Estimated by a model fitted to DFT

estimated r²SCAN+rVV10 predicts that silicon carbide (10−10) (4H structure) covered by barium(110) (remark: this method failed its lab check) has an ideal work of separation (W_sep) of 2.31 J/m².
estimated r²SCAN+rVV10 gives NbIr3(100) grown on ScPtSb(100) (remark: this method failed a lab check: work of separation) a separation work of 3.25 J/m².
estimated r²SCAN+rVV10 gives I4/mmm In(101) on Cmcm CsCuO(010) (remark: this method failed a lab check: work of separation) a separation work of 0.35 J/m².
estimated r²SCAN+rVV10 gives NbIr3(110) grown on YGe3(010) a separation work of 4.86 J/m².
estimated r²SCAN+rVV10 gives P-3m1 Ta2C(0001) on I4/mcm Ta2Si(101) a separation work of 4.82 J/m².
estimated r²SCAN+rVV10 predicts that Pm-3m Pd3Sn(111) on P4/mmm NbIr(100) has a separation work of 3.63 J/m².
estimated r²SCAN+rVV10 predicts that Nb4O5(101) grown on Cu2HgSiSe4(010) (remark: this method failed a lab check: work of separation) has a separation work of 1.37 J/m².
estimated r²SCAN+rVV10 predicts that tungsten carbide (10-10) grown on Ba2ZrO4(110) (remark: this method failed a lab check: work of separation) has a separation work of 1.36 J/m².
estimated r²SCAN+rVV10 gives P-3m1 Co2AlSi2(0001) on Cmcm CaSO4(001) (remark: this method failed a lab check: work of separation) a separation work of 0.33 J/m².
estimated r²SCAN+rVV10 gives lithium(111) grown on magnesium dititanate (001) (remark: this method failed a lab check: work of separation) a separation work of 1.91 J/m².
estimated r²SCAN+rVV10 predicts that P63mc AlN(10-10) on P42/ncm AuBr(001) has a separation work of 0.37 J/m².
estimated r²SCAN+rVV10 gives LaRh(001) grown on Ba2PdF6(100) (remark: this method failed a lab check: work of separation) a separation work of 1.47 J/m².
estimated r²SCAN+rVV10 predicts that gallium arsenide (110) grown on sodium sulfide (111) has a separation work of 0.32 J/m².
estimated r²SCAN+rVV10 gives ThNi2(10-10) grown on silver iodide (110) (remark: this method failed a lab check: work of separation) a separation work of 1.67 J/m².
estimated r²SCAN+rVV10 gives Cu6Sn5(001) grown on TiRu(110) a separation work of 2.98 J/m².
estimated r²SCAN+rVV10 gives HgIn(11-20) grown on platinum monogermanide (101) a separation work of 1.83 J/m².
estimated r²SCAN+rVV10 gives hafnium digermanide (010) grown on niobium diboride (11-20) a separation work of 3.21 J/m².
estimated r²SCAN+rVV10 gives magnesium ditelluride (100) grown on ferroelectric orthorhombic zirconia(100) a separation work of 0.79 J/m².
estimated r²SCAN+rVV10 gives Co2MnSn(100) grown on gallium arsenide (100) (remark: this method failed a lab check: work of separation) a separation work of 3.06 J/m².
estimated r²SCAN+rVV10 gives P-3m1 Er2O2Se(0001) on R-3m KLaO2(0001) a separation work of 0.32 J/m².
estimated r²SCAN+rVV10 predicts that tantalum hemicarbide (01-11) grown on tantalum nitride (11-20) (P-62m) has a separation work of 3.78 J/m².
estimated r²SCAN+rVV10 predicts that platinum(110) grown on ilmenite-type calcium stannate (10-14) (remark: this method failed a lab check: work of separation) has a separation work of 1.81 J/m².
estimated r²SCAN+rVV10 predicts that tantalum iridium telluride (001) grown on copper indium diselenide (101) (remark: this method failed a lab check: work of separation) has a separation work of 0.32 J/m².
estimated r²SCAN+rVV10 predicts that BaNb4O6(100) grown on germanium(100) (remark: this method failed a lab check: work of separation) has a separation work of 2.46 J/m².
estimated r²SCAN+rVV10 gives cobalt aluminide (111) grown on strontium yttrium oxide (100) (remark: this method failed a lab check: work of separation) a separation work of 1.11 J/m².
estimated r²SCAN+rVV10 predicts that hafnium nitride (100) grown on titanium dioxide (100) (P4_2/mnm) (remark: this method failed a lab check: work of separation) has a separation work of 1.95 J/m².
estimated r²SCAN+rVV10 gives aluminum phosphide (111)A grown on ceria(111) a separation work of 2.1 J/m².
estimated r²SCAN+rVV10 gives iron carbide (010) grown on Ti6Ge5(110) a separation work of 4.01 J/m².
estimated r²SCAN+rVV10 predicts that P-3m1 Ti2O(0001) on P6/mmm YGa2(10-11) has a separation work of 3.17 J/m².
estimated r²SCAN+rVV10 predicts that I4/mcm Zr2Ni(211) on Pm-3n V3Sb(110) has a separation work of 4.63 J/m².
estimated r²SCAN+rVV10 predicts that indium phosphide (110) grown on germanium selenide (100) has a separation work of 0.36 J/m².
estimated r²SCAN+rVV10 predicts that zirconium nitride (100) grown on VNi3(101) has a separation work of 3.41 J/m².